Machine-learning estimates, not calculations

Task: estimate the surrogate HSE06 result for a nearest-neighbor pair of a Mn_i interstitial and Sb on the Si site in diamond cubic Si (space group Fd-3m).
Answer: association energy for Sb_Si(+1) + Mn_i(0) + e⁻ → Sb_Si–Mn_i(0) 0.2 eV

Task: estimate the ML-predicted HSE06 result for Cl on Te's site next to O on Te's site in cubic CdTe.
Answer: binding energy evaluated at the conduction band's bottom 0.2 eV

Q: What does ML-HSE06 give for the Cd_Si-Sr_Si pair in α-quartz SiO2 (space group P3221) (remark: shallow levels aren't counted)?
A: The +2/+1 transition level relative to the CBM (downward) is 7.39 eV.

Q: What does ML-predicted HSE06 give for one Si atom in place of a host In atom as a nearest neighbour of substitutional Al on the In site in InGaZnO4 (space group P2/m) (an ordered alloy)?
A: The reaction energy gain for Al_In(+1) + Si_In(+1) → Al_In–Si_In(+2) is 0.1 eV.

Task: estimate the ML-predicted HSE06 result for the 1NN complex of the N interstitial with the Y-on-In substitution in bixbyite In2O3.
Answer: complex binding energy, Y_In(0) + N_i(+1) → Y_In–N_i(+1) 0.3 eV

Task: estimate the surrogate HSE06 result for a single W atom replacing Hf in the first coordination shell of S substituting for O in HfO2 (space group Pca21).
Answer: reaction energy gain for S_O(0) + W_Hf(-2) → S_O–W_Hf(-2) 1.2 eV

Q: What does surrogate HSE06 give for a Na_i interstitial beside an extra, interstitial gallium atom in β-Ga2O3 (space group C2/m) (remark: shallow levels aren't counted)?
A: The ε(+4/+2) − E_V is 3.22 eV.

Q: What does ML-HSE06 give for a complex of N in place of one O atom and a F atom at an interstitial site in HfZrO4 (space group Pc) (an ordered alloy)?
A: The binding energy (positive if they attract) (between neutral defects) is 1.73 eV.

Task: estimate the surrogate HSE06 result for the first-neighbour pair formed by a single F atom replacing As and one F atom in place of a host As atom in zinc-blende GaAs (space group F-43m).
Answer: equilibrium binding energy at the conduction band's bottom 1.16 eV

Task: estimate the ML-hybrid DFT (HSE06) result for a vacancy of O next to interstitial vanadium (V, which isn't a vacancy) in HfSiO4 (space group I41/amd) (remark: shallow levels aren't counted).
Answer: (3-/2-) CTL above the VBM 6.4 eV

Q: What does surrogate HSE06 give for a Cr interstitial paired with a H_i interstitial in 4H-SiC (space group P63mc)?
A: The association energy for Cr_i(+2) + H_i(+1) → Cr_i–H_i(+3) is -0.44 eV.

Task: estimate the ML-predicted HSE06 result for Hf in place of one Zr atom next to Sb substituting for Zr in baddeleyite (ZrO2).
Answer: E_B (neutral) -0.01 eV

Task: estimate the surrogate r2SCAN result for the Ge interstitial with charge 0 in rutile TiO2.
Answer: activation energy for migration 0.78 eV

Q: What does ML-estimated HSE06 give for the C_Se-Ni_Zn pair in zinc-blende ZnSe?
A: The complex binding energy, C_Se(-1) + Ni_Zn(0) → C_Se–Ni_Zn(-1) is 0.51 eV.

Q: What does ML-estimated HSE06 give for As on O's site next to interstitial Mg in rock-salt MgO (remark: shallow levels aren't counted)?
A: The ε(+1/-1) referenced to the valence band edge is 6.23 eV.

Q: What does ML-r2SCAN give for Na on the N site paired with a N vacancy in WC-type TaN?
A: The migration barrier is 4.47 eV.

Q: What does surrogate HSE06 give for Cl substituting for O paired with Si substituting for O in cubic Y2O3 (space group Ia-3)?
A: The binding energy (positive if they attract) (between neutral defects) is 2.38 eV.

Q: What does ML-predicted HSE06 give for C in place of one Se atom paired with an extra, interstitial H atom in bulk 2H-WSe2?
A: The binding energy (positive if they attract) (between neutral defects) is 2.43 eV.

Q: What does estimated HSE06 give for a nearest-neighbor pair of S in place of one O atom and Lu at an Al site in α-Al2O3 (space group R-3c)?
A: The binding energy at E_F = the valence band's top is 0.72 eV.

Task: estimate the surrogate HSE06 result for Zn substituting for Sn beside Se on the O site in rutile SnO2 (space group P42/mnm) (remark: shallow levels aren't counted).
Answer: ε(0/-1) above the valence band maximum 2.06 eV

Task: estimate the surrogate HSE06 result for P substituting for N paired with Ti substituting for Ga in wurtzite GaN.
Answer: neutral binding energy 0.19 eV

Q: What does surrogate HSE06 give for a nearest-neighbor pair of substitutional W on the Al sublattice and S substituting for N in wurtzite AlN?
A: The binding energy of the complex formed via S_N(0) + W_Al(-1) → S_N–W_Al(-1) is 1.92 eV.

Q: What does ML-predicted HSE06 give for the 1NN complex of the N_i defect with Fe on the Al sublattice in zinc-blende AlAs?
A: The pair binding energy (Fe_Al(0) + N_i(0) → Fe_Al–N_i(0)) is 0.67 eV.

Task: estimate the ML-estimated HSE06 result for B substituting for La next to an extra, interstitial Cu atom in hexagonal La2O3 (space group P-3m1).
Answer: binding energy (positive if they attract) (between neutral defects) 1.39 eV

Q: What does ML-HSE06 give for the nearest-neighbour pair of interstitial F and In on the Si sublattice in zircon-type ZrSiO4?
A: The binding energy (positive if they attract) (between neutral defects) is 1.25 eV.

Q: What does surrogate HSE06 give for Sc_Be + V_Be complex in the -1 charge state in wurtzite BeO?
A: The kinetic barrier to long-range diffusion is 2.77 eV.

Q: What does ML-HSE06 give for mobile interstitial Cl in the -1 charge state in Ge (diamond-cubic)?
A: The migration barrier is 1.24 eV.

Task: estimate the surrogate HSE06 result for zinc on the boron site paired with a V_N vacancy in cubic BN.
Answer: energy released by the reaction Zn_B(-1) + v_N(-1) → Zn_B–v_N(-2) 2.31 eV

Task: estimate the ML-estimated HSE06 result for the nearest-neighbour pair of the C-on-Zn substitution and one Na atom in an interstitial position in B4 ZnO.
Answer: stabilization energy of the pair in C_Zn(0) + Na_i(+1) + e⁻ → C_Zn–Na_i(0) 0.8 eV

Task: estimate the ML-predicted HSE06 result for a nearest-neighbor pair of an O_i interstitial and Cl at a S site in bulk 2H-MoS2 (remark: shallow levels aren't counted).
Answer: location of ε(+1/0) above the valence band edge 0.92 eV

Q: What does estimated HSE06 give for a complex of the O-on-Si substitution and the Lu_Ge substitutional defect at nearest-neighbour separation in zinc-blende SiGe (space group F-43m) (an ordered alloy)?
A: The energy lowering upon pairing, Lu_Ge(-1) + O_Si(0) → Lu_Ge–O_Si(-1) is 1.7 eV.

Task: estimate the estimated HSE06 result for the As_P-In_P complex in zinc-blende InP (space group F-43m).
Answer: reaction energy gain for As_P(0) + In_P(-2) → As_P–In_P(-2) 0 eV